## Be₂Ti₅B₈N₂ (P3̄m1, no. 164)
ML-r²SCAN results
energy of formation: -1.14 eV per atom

## Y3P2Pb3F27 (Ccce)
ML-r²SCAN results
static permittivity: 10.9

## cobalt hexafluorozirconate (R3̄m, no. 166), Hᵢ center, in the growth that favours it most
ML-r2SCAN with HSE06 band edges results
remark: further charges may be stable
formation energy with Fermi level in mid gap: 1.64 eV

## cubic Mg₂Si(111)/cubic ZrOS(100) interface, lattice match 3
ML-r2SCAN+rVV10 results
remark: this method failed a lab check
work of separation: 1.65 J/m²

## sodium tin bromide (R3c, no. 161)
ML-r2SCAN+rVV10 results
energy of formation: -1.18 eV per atom

## cubic SrHg(110) on monoclinic AlNbO₄(001)
ML-r2SCAN+rVV10 with HSE06 band edges results
remark: this method failed a lab check
electron barrier: 0.26 eV

## Bi3InO6 (Ia-3), (332) surface
ML-r²SCAN results
ionization potential: 5.02 eV

## Al₇LuO₁₂ (I2₁2₁2₁, no. 24), at 300 K
ML-r²SCAN results
isotopically pure lattice thermal conductivity: 9.8 W/(m K)